Rough figures, taken from calculations and perturbed at random

c-silicon, Ge–Fe complex (Ge(Si)–Fe(i))
functional: approximate HSE06
binding energy (positive if they attract) (Ge_Si(0) + Fe_i(+1) → Ge_Si–Fe_i(+1)): -0.06 eV